Machine-learning estimates, not calculations

- monoclinic HfO2 (space group P21/c), K_Hf-O_i complex: surrogate HSE06 (remark: shallow levels aren't counted) +1/0 charge-state transition energy above the VBM 1.09 eV
- 4H-SiC (space group P63mc), complex of Cr on the C site and a N interstitial: ML-estimated HSE06 (remark: shallow levels aren't counted) ε(+3/+2) referenced to the valence band edge 0.18 eV
- 2H-MoS2 (space group P63/mmc), Hf_Mo-Mn_Mo complex: ML-estimated HSE06 (remark: shallow levels aren't counted) location of ε(0/-1) above the valence band edge 0.25 eV
- α-quartz SiO2, complex of Si substituting for O and interstitial C: ML-HSE06 (remark: shallow levels aren't counted) +2/+1 ionization level above the VBM 2.28 eV
- β-Ga2O3, F on O's site next to Si on O's site: ML-HSE06 (remark: shallow levels aren't counted) transition level above valence band (+3/+1) 2.13 eV
- bixbyite Sc2O3, complex of Al replacing a Sc atom and the O vacancy: ML-predicted HSE06 (remark: shallow levels aren't counted) transition level above valence band (0/-1) 5.43 eV
- diamond cubic Si (space group Fd-3m), La on Si's site next to Se on Si's site: estimated HSE06 (remark: shallow levels aren't counted) +2/+1 ionization level above the VBM 0.04 eV
- rutile TiO2 (space group P42/mnm), F-on-O substitution next to an interstitial Fe atom: ML-HSE06 (remark: shallow levels aren't counted) ε(+1/0) − E_V 3.17 eV
- HfZrO4 (space group Pc), Y in place of one Zr atom beside substitutional W on the Zr sublattice, an ordered alloy: surrogate HSE06 (remark: shallow levels aren't counted) transition level above valence band (-2/-4) 5.16 eV
- alpha-Al2O3 (space group R-3c), substitutional As on the Al site with Ge substituting for Al as its nearest neighbour: ML-HSE06 (remark: shallow levels aren't counted) +2/+1 level relative to the VBM 3.36 eV
- InGaZnO4 (space group P2/m), Cd on In's site next to Li on Zn's site, an ordered alloy: surrogate HSE06 (remark: shallow levels aren't counted) +1/0 charge-state transition energy above the VBM 0.29 eV
- wurtzite AlN (space group P63mc), Ag_Al-As_N pair: ML-HSE06 (remark: shallow levels aren't counted) ε(+4/+3) − E_V 0.47 eV
- tetragonal GeO2, As on Ge's site next to Y on Ge's site: ML-HSE06 (remark: shallow levels aren't counted) E(+1/0) − E_VBM 0.37 eV
- rutile SnO2, first-neighbour pair formed by the Be-on-Sn substitution and a single F interstitial: ML-estimated HSE06 (remark: shallow levels aren't counted) transition level above valence band (0/-1) 1.14 eV
- wurtzite ZnO, K_Zn-Te_O pair: ML-estimated HSE06 (remark: shallow levels aren't counted) ε(+1/0) above the valence band maximum 1.11 eV
- β-Si3N4, In on Si's site next to Na on Si's site: ML-HSE06 (remark: shallow levels aren't counted) -3/-4 level relative to the VBM 3.34 eV
- monoclinic ZrO2, iron on the zirconium site paired with interstitial oxygen: ML-HSE06 (remark: shallow levels aren't counted) transition level above valence band (-3/-4) 3.69 eV
- orthorhombic Si2N2O, nearest-neighbor pair of substitutional Se on the N sublattice and I replacing an O atom: ML-HSE06 (remark: shallow levels aren't counted) ε(0/-2) referenced to the valence band edge 5.47 eV
- zinc-blende BAs, complex of an As_B substitution and La at a B site: ML-estimated HSE06 (remark: shallow levels aren't counted) position of the +2/+1 level above the VBM 0.87 eV
- fluorite CaF2, 1NN complex of Nb occupying one Ca site with the Nb_Ca substitutional defect: estimated HSE06 (remark: shallow levels aren't counted) position of the +3/+2 level above the VBM 3.88 eV
- germanium, complex of O in place of one Ge atom and Si at a Ge site: surrogate HSE06 (remark: shallow levels aren't counted) +1/0 ionization level above the VBM 0.22 eV
- zinc-blende GaSb, complex of sulfur at an antimony site and a cobalt interstitial: ML-predicted HSE06 (remark: shallow levels aren't counted) transition level above valence band (+2/0) 0.4 eV